compound	theory	remark	result
K<sub>0.5</sub>Na<sub>0.5</sub>Ta<sub>0.25</sub>Nb<sub>0.75</sub>O<sub>3</sub>/sodium antimonate (substrate: SrTiO<sub>3</sub>(001))	an ML model of a dielectric-dependent hybrid with spin–orbit coupling	this method failed a lab check	CBM of NaSbO<sub>3</sub> relative to K<sub>0.5</sub>Na<sub>0.5</sub>Ta<sub>0.25</sub>Nb<sub>0.75</sub>O<sub>3</sub> -0.61 eV
β-AlGaO<sub>3</sub>/β-AlIn<sub>x</sub>Ga<sub>1−x</sub>O<sub>3</sub> (x = 0.5) (substrate: β-Al<sub>0.5</sub>Ga<sub>1.5</sub>O<sub>3</sub>(001))	an ML model of a dielectric-dependent hybrid with spin–orbit coupling	this method failed a lab check	CBM of β-AlIn<sub>0.5</sub>Ga<sub>0.5</sub>O<sub>3</sub> relative to β-AlGaO<sub>3</sub> -0.85 eV
LaSc<sub>x</sub>In<sub>1−x</sub>O<sub>3</sub> (x = 0.25)/barium titanate (substrate: SrHf<sub>0.75</sub>Sn<sub>0.25</sub>O<sub>3</sub>(001))	an ML model of a dielectric-dependent hybrid with spin–orbit coupling	this method failed a lab check	CBM of BaTiO<sub>3</sub> relative to LaSc<sub>0.25</sub>In<sub>0.75</sub>O<sub>3</sub> -2.18 eV
sodium tantalate/K<sub>0.5</sub>Ag<sub>0.5</sub>Ta<sub>0.25</sub>Nb<sub>0.75</sub>O<sub>3</sub> (substrate: LaGaO<sub>3</sub>(001))	an ML model of a dielectric-dependent hybrid with spin–orbit coupling	this method failed a lab check	CBM of K<sub>0.5</sub>Ag<sub>0.5</sub>Ta<sub>0.25</sub>Nb<sub>0.75</sub>O<sub>3</sub> relative to NaTaO<sub>3</sub> -1.00 eV
potassium tantalate/SrHf<sub>x</sub>Sn<sub>1−x</sub>O<sub>3</sub> (x = 0.75) (substrate: GdScO<sub>3</sub>(001))	an ML model of a dielectric-dependent hybrid with spin–orbit coupling	this method failed a lab check	CBM of SrHf<sub>0.75</sub>Sn<sub>0.25</sub>O<sub>3</sub> relative to KTaO<sub>3</sub> 2.66 eV
lanthanum scandate/LaGa<sub>x</sub>Sc<sub>1−x</sub>O<sub>3</sub> (x = 0.5) (substrate: LaGa<sub>0.75</sub>Sc<sub>0.25</sub>O<sub>3</sub>(001))	an ML model of a dielectric-dependent hybrid with spin–orbit coupling	this method failed a lab check	CBM of LaGa<sub>0.5</sub>Sc<sub>0.5</sub>O<sub>3</sub> relative to LaScO<sub>3</sub> 0.37 eV
yttrium indium oxide/potassium niobate (substrate: SrTiO<sub>3</sub>(001))	an ML model of a dielectric-dependent hybrid with spin–orbit coupling	this method failed a lab check	CBM of KNbO<sub>3</sub> relative to YInO<sub>3</sub> -2.16 eV
β-Al<sub>x</sub>In<sub>1−x</sub>GaO<sub>3</sub> (x = 0.75)/β-Al<sub>0.25</sub>In<sub>0.5</sub>Ga<sub>1.25</sub>O<sub>3</sub> (substrate: β-In<sub>0.25</sub>Ga<sub>1.75</sub>O<sub>3</sub>(001))	an ML model of a dielectric-dependent hybrid with spin–orbit coupling	this method failed a lab check	CBM of β-Al<sub>0.25</sub>In<sub>0.5</sub>Ga<sub>1.25</sub>O<sub>3</sub> relative to β-Al<sub>0.75</sub>In<sub>0.25</sub>GaO<sub>3</sub> -0.55 eV
LaScO3/NaTa0.5Sb0.5O3 on BaSn0.5Ti0.5O3(001)	an ML model of a dielectric-dependent hybrid with spin–orbit coupling	this method failed a lab check	CBM of NaTa<sub>0.5</sub>Sb<sub>0.5</sub>O<sub>3</sub> relative to LaScO<sub>3</sub> -1.89 eV
CaZr0.75Hf0.25O3/SrSnO3 on KTaO3(001)	an ML model of a dielectric-dependent hybrid with spin–orbit coupling	this method failed a lab check	CBM of SrSnO<sub>3</sub> relative to CaZr<sub>0.75</sub>Hf<sub>0.25</sub>O<sub>3</sub> -2.03 eV
NaTa<sub>x</sub>Nb<sub>1−x</sub>O<sub>3</sub> (x = 0.75)/Ba<sub>x</sub>Sr<sub>1−x</sub>TiO<sub>3</sub> (x = 0.5) (substrate: SrSnO<sub>3</sub>(001))	an ML model of a dielectric-dependent hybrid with spin–orbit coupling	this method failed a lab check	CBM of Ba<sub>0.5</sub>Sr<sub>0.5</sub>TiO<sub>3</sub> relative to NaTa<sub>0.75</sub>Nb<sub>0.25</sub>O<sub>3</sub> -0.17 eV
sodium tantalate/calcium stannate (substrate: Ba<sub>0.5</sub>Pb<sub>0.5</sub>TiO<sub>3</sub>(001))	an ML model of a dielectric-dependent hybrid with spin–orbit coupling	this method failed a lab check	CBM of CaSnO<sub>3</sub> relative to NaTaO<sub>3</sub> 0.16 eV
β-AlGaO3/β-Al1.5Ga0.5O3 on β-Ga2O3(010)	an ML model of a dielectric-dependent hybrid with spin–orbit coupling	this method failed a lab check	CBM of β-Al<sub>1.5</sub>Ga<sub>0.5</sub>O<sub>3</sub> relative to β-AlGaO<sub>3</sub> 0.38 eV
SrHf<sub>x</sub>Ti<sub>1−x</sub>O<sub>3</sub> (x = 0.5)/sodium antimonate (substrate: BaTiO<sub>3</sub>(001))	an ML model of a dielectric-dependent hybrid with spin–orbit coupling	this method failed a lab check	CBM of NaSbO<sub>3</sub> relative to SrHf<sub>0.5</sub>Ti<sub>0.5</sub>O<sub>3</sub> -2.39 eV
calcium stannate/BiLuO<sub>3</sub> (substrate: PbHfO<sub>3</sub>(001))	an ML model of a dielectric-dependent hybrid with spin–orbit coupling	this method failed a lab check	CBM of BiLuO<sub>3</sub> relative to CaSnO<sub>3</sub> 0.98 eV
BaTi0.5Ge0.5O3/Ba0.5Ca0.5Sn0.75Ti0.25O3 on BaSn0.5Ge0.5O3(001)	an ML model of a dielectric-dependent hybrid with spin–orbit coupling	this method failed a lab check	CBM of Ba<sub>0.5</sub>Ca<sub>0.5</sub>Sn<sub>0.75</sub>Ti<sub>0.25</sub>O<sub>3</sub> relative to BaTi<sub>0.5</sub>Ge<sub>0.5</sub>O<sub>3</sub> 0.29 eV